These calculated values have been blurred a little, so none is exact.

For a substitutional B impurity (Ge or Si site) at the Si0.5Ge0.5-on-Si(110) interface (1.19×10¹⁴ per cm²) (remark: the alloy is an ordered stand-in), the approximate DFT (r2SCAN) E(Si site, 5th atomic layer of Si) − E(main interface site) is about 0.21 eV.
Q: What is the approximate hybrid DFT (HSE06) E_CBM - E(1+/0) for a gallium substitutional on aluminum next to a calcium substitutional on aluminum (Ga_{Al}–Ca_{Al}) in wurtzite AlN (P6_3mc)? A: 5.30 eV.
Checked the approximate hybrid DFT (HSE06) ΔE (main interface site → interstitial site in Si interior) for the GaP/Si(001) interface containing H interstitials (1.69×10¹⁴ per cm²) and got 0.0 eV.
The entry for the Si0.75Ge0.25/Si(110) interface containing Br interstitials (1.19×10¹⁴ per cm²) (remark: another sort of site lies lower; the alloy is an ordered stand-in) records the approximate hybrid DFT (HSE06) ΔE (main interface site → interstitial site in Si interior) as about 0.10 eV.
For a system consisting of the interface between TiRh3 and 4H-SiC (000-1) (remark: this method failed its lab check), the approximate r2SCAN with HSE06 band edges Schottky barrier to the valence band is about 1.55 eV.
The E_CBM - E(0/1-) that approximate hybrid DFT (HSE06) assigns to oxygen in an interstitial position next to a chlorine substitutional on carbon (O_{i}–Cl_{C}) in 4H-SiC (P6_3mc) is 0.0 eV.
For a missing magnesium atom next to a sodium substitutional on magnesium (v_{Mg}–Na_{Mg}) in periclase (MgO), approximate DFT (r2SCAN) gives the E(1-/2-) - E_VBM as 0.77 eV.
[approximate r2SCAN+rVV10 with HSE06 band edges] The Schottky barrier to the conduction band for copper germanium telluride (010)/copper(I) chloride (110) (remark: this method failed a lab check: a barrier's change between two metals on one substrate) is 1.36 eV.
For silver on a lattice site (Ag_{Si}) in c-Si, approximate hybrid DFT (HSE06) gives the E_CBM - E(1-/2-) as 0.28 eV.
Result for the interface between YIn3 and O-terminated diamond (001) (remark: this method failed its lab check), approximate r2SCAN with HSE06 band edges level, Schottky barrier to the valence band: 2.0 eV.
In this work, the upper-bound estimate of the three-dimensional migration energy barrier for B_{i} migration in ordered crystalline InGaZnO4 (q = +3) at the approximate DFT (r2SCAN) level is about 4.0 eV.
